1. CuInS4Si (space group I-4), substitutional barium on the silicon site (Ba_{Si}): ML-hybrid DFT (HSE06) (remark: further charges may be stable) transition level above valence band (0/-1) 0.90 eV
2. CoNi35Mo8Pt14 (space group Cmce): ML-DFT (r2SCAN) energy of formation -0.12 eV/atom
3. YTmFe8Ge7N (space group P-1): ML-DFT (r2SCAN) bulk modulus 115 GPa
4. β-Al1.25In0.5Ga0.25O3/β-Al0.75In0.25GaO3 heterojunction on β-Al0.5Ga1.5O3(−201): an ML model of a dielectric-dependent hybrid + SOC (remark: this method failed a lab check) hole barrier from the first layer into the second 0.08 eV
5. R-3c Cr2O3(01-12) on P-3m1 CaZn2As2(0001): ML-r2SCAN+rVV10 (remark: this method failed a lab check) work of separation 0.97 J/m²
6. Hf2N2O (space group P-3m1), (10-11) surface: ML-DFT (r2SCAN) surface energy 1.28 J/m2
7. Ir2O12RuSr6 (space group C2/m): ML-DFT (r2SCAN) energy of formation -2.27 eV/atom
8. single-layer WS2 in contact with AuIn2(111): ML-r2SCAN+rVV10 with HSE06 band edges (remark: this method failed a lab check) electron barrier 0.56 eV
9. Cr3O9V (space group Cc): ML-hybrid DFT (HSE06) estimated band gap 1.89 eV
10. MoO3 (space group Pnma), substitutional palladium on the molybdenum site (Pd_{Mo}): ML-hybrid DFT (HSE06) (remark: further charges may be stable) transition level above valence band (0/-1) 2.02 eV
11. BeLuPt(110) surface (space group F-43m): an ML model of the study of adsorption in HSE06+D4 (starting from r2SCAN's structures) adsorption energy of H by HSE06+D4 -0.87 eV
12. BaLa2STe4Zn (space group I4/mcm), zinc self-interstitial (Zn_{i}): ML-r2SCAN with HSE06 band edges (remark: further charges may be stable) transition level above valence band (+1/0) 1.16 eV
13. non-crystalline Hf0.64B0.36OxNy (N/(N+O) = 0.25): ML-r2SCAN with HSE06's shift (remark: a learned potential made the glass; this method failed a lab check) estimated Tauc gap 4.14 eV
14. Bi2S6Sn3 (space group R-3m): ML-r2SCAN+rVV10 energy of formation -0.44 eV/atom
15. Fe4La3NaO12 (space group Pm): ML-DFT (r2SCAN) plasma frequency 2.21 eV
16. RbAg3Se2 (space group C2/m): ML-DFT (r2SCAN) (remark: without LO-TO splitting) top optical phonon 174 cm-1